Machine-learning estimates, not calculations

m-hafnia, Ta–Cu complex (Ta_Hf–Cu_i); estimated hybrid DFT (HSE06) (remark: shallow levels aren't counted); transition level above valence band (0/-1) 4.84 eV
2H-aluminum nitride, Be–Cr complex (Be_Al–Cr_i); ML-hybrid DFT (HSE06) (remark: shallow levels aren't counted); transition level above valence band (0/-1) 4.58 eV
4H-silicon carbide, Ge–Pd complex (Ge_C–Pd_C); ML-estimated hybrid DFT (HSE06) (remark: shallow levels aren't counted); transition level above valence band (+1/0) 1.35 eV
theta-aluminum oxide, S–Ta complex (S_O–Ta_Al); estimated hybrid DFT (HSE06) (remark: shallow levels aren't counted); transition level above valence band (+4/+2) 0.42 eV
h-BN (space group P63/mmc), Lu on B's site next to interstitial F; ML-predicted hybrid DFT (HSE06) (remark: shallow levels aren't counted); transition level above valence band (0/-1) 1.98 eV
zinc-blende GaAs (space group F-43m), As on Ga's site next to Ba on Ga's site; surrogate hybrid DFT (HSE06) (remark: shallow levels aren't counted); transition level above valence band (+1/0) 0.84 eV
diamond cubic silicon, Bi–Pd complex (Bi_Si–Pd_Si); surrogate hybrid DFT (HSE06) (remark: shallow levels aren't counted); transition level above valence band (+1/0) 0.5 eV
β-gallium(III) oxide (space group C2/m, No. 12), Mn–O complex (Mn_Ga–O_i); ML-predicted hybrid DFT (HSE06) (remark: shallow levels aren't counted); transition level above valence band (+1/0) 1.6 eV
α-quartz silica (space group P3221, No. 154), Si–Na complex (Si_O–Na_i); ML-estimated hybrid DFT (HSE06) (remark: shallow levels aren't counted); transition level above valence band (+2/+1) 1.88 eV
hafnon (hafnium silicate), B–Mg complex (B_Si–Mg_Hf); estimated hybrid DFT (HSE06) (remark: shallow levels aren't counted); transition level above valence band (-2/-3) 2.31 eV
InGaZnO4 (IGZO) (space group P2/m, No. 10), Be–Zr complex (Be_In–Zr_In), modeled as an ordered alloy; ML-estimated hybrid DFT (HSE06) (remark: shallow levels aren't counted); transition level above valence band (+1/0) 0.47 eV
cubic yttria, Cu–O complex (Cu_Y–O_i); ML-estimated hybrid DFT (HSE06) (remark: shallow levels aren't counted); transition level above valence band (0/-1) 1.71 eV